Within ML-r²SCAN with HSE06's shift, amorphous antimony-selenium-sulfur (33 at.% Sb, 35 at.% Se and 32 at.% S) (remark: a learned potential made the glass; this method failed a lab check) is found to have an estimated Tauc gap of 1.4 eV.
Within ML-r²SCAN with HSE06's shift, amorphous Ge50Te20Hf19Si11 oxide (remark: a learned potential made the glass; this method failed a lab check) is found to have an estimated Tauc gap of 4.5 eV.
Within ML-r²SCAN with HSE06's shift, amorphous Si18Ga4Ge8Se70 (remark: a learned potential made the glass; this method failed a lab check) is found to have an estimated Tauc gap of 1.9 eV.
amorphous antimony-selenium-sulfur (3 at.% Sb, 91 at.% Se and 6 at.% S) was studied in ML-r²SCAN with HSE06's shift (remark: a learned potential made the glass; this method failed a lab check), where its estimated Tauc gap equals 1.4 eV.
a-Al27.9Si6.2Zr4.6O57N4.3 was studied in ML-r²SCAN with HSE06's shift (remark: a learned potential made the glass; this method failed a lab check), where its estimated Tauc gap equals 5.2 eV.
a-Si31Mg7.3O46.3N15.4 was studied in ML-r²SCAN with HSE06's shift (remark: a learned potential made the glass; this method failed a lab check), where its estimated Tauc gap equals 5.6 eV.
Within ML-r²SCAN with HSE06's shift, amorphous B50Al39Se11 oxide (remark: a learned potential made the glass; this method failed a lab check) is found to have an estimated Tauc gap of 5.3 eV.
a-Si19.5Sc16.6O63.9 was studied in ML-r²SCAN with HSE06's shift (remark: a learned potential made the glass; this method failed a lab check), where its estimated Tauc gap equals 6.0 eV.
Within ML-r²SCAN with HSE06's shift, amorphous silver-phosphorus-selenium (27 at.% Ag, 12 at.% P and 61 at.% Se) (remark: a learned potential made the glass; this method failed a lab check) is found to have an estimated Tauc gap of 1.0 eV.
Within ML-r²SCAN with HSE06's shift, amorphous Ga50Zr24Si20Ti6 oxide (remark: a learned potential made the glass; this method failed a lab check) is found to have an estimated Tauc gap of 4.7 eV.
Within ML-r²SCAN with HSE06's shift, a-Hf31Mg6Al6O16.5N40.4 (remark: a learned potential made the glass; this method failed a lab check) is found to have an estimated Tauc gap of 3.1 eV.
Within ML-r²SCAN with HSE06's shift, amorphous Hf61Si20Al19 oxide (remark: a learned potential made the glass; this method failed a lab check) is found to have an estimated Tauc gap of 5.8 eV.
Within ML-r²SCAN with HSE06's shift, a-Si31.7Ba2.4O65.9 (remark: a learned potential made the glass; this method failed a lab check) is found to have an estimated Tauc gap of 7.0 eV.
a-Mg18.4Si14.3Bi8.2O59.2 was studied in ML-r²SCAN with HSE06's shift (remark: a learned potential made the glass; this method failed a lab check), where its estimated Tauc gap equals 4.4 eV.
amorphous phosphorus-tellurium-selenium (18 at.% P, 42 at.% Te and 40 at.% Se) was studied in ML-r²SCAN with HSE06's shift (remark: a learned potential made the glass; this method failed a lab check), where its estimated Tauc gap equals 0.8 eV.
a-Si24.6Na6.8Ba3.4Ti3O62.1 was studied in ML-r²SCAN with HSE06's shift (remark: a learned potential made the glass; this method failed a lab check), where its estimated Tauc gap equals 4.7 eV.
Within ML-r²SCAN with HSE06's shift, a-Al17Ti11.2Hf8O63.8 (remark: a learned potential made the glass; this method failed a lab check) is found to have an estimated Tauc gap of 4.3 eV.
Within ML-r²SCAN with HSE06's shift, a-Si31.5Mg7.4O42.8N18.3 (remark: a learned potential made the glass; this method failed a lab check) is found to have an estimated Tauc gap of 5.5 eV.
Within ML-r²SCAN with HSE06's shift, amorphous germanium-antimony-selenium (12 at.% Ge, 15 at.% Sb and 73 at.% Se) (remark: a learned potential made the glass; this method failed a lab check) is found to have an estimated Tauc gap of 1.5 eV.
Within ML-r²SCAN with HSE06's shift, amorphous gallium-antimony-tellurium-selenium (30 at.% Ga, 11 at.% Sb, 54 at.% Te and 5 at.% Se) (remark: a learned potential made the glass; this method failed a lab check) is found to have an estimated Tauc gap of 0.9 eV.
amorphous Ge35Ga20Te45 was studied in ML-r²SCAN with HSE06's shift (remark: a learned potential made the glass; this method failed a lab check), where its estimated Tauc gap equals 0.6 eV.
a-Sn16.7Si9.6In5Zn4.3O64.4 was studied in ML-r²SCAN with HSE06's shift (remark: a learned potential made the glass; this method failed a lab check), where its estimated Tauc gap equals 2.9 eV.
Within ML-r²SCAN with HSE06's shift, amorphous Sb43As17Te19S21 (remark: a learned potential made the glass; this method failed a lab check) is found to have an estimated Tauc gap of 0.6 eV.
a-Sr25.7Si6.9Al5.6Ge4.7O57.2 was studied in ML-r²SCAN with HSE06's shift (remark: a learned potential made the glass; this method failed a lab check), where its estimated Tauc gap equals 4.9 eV.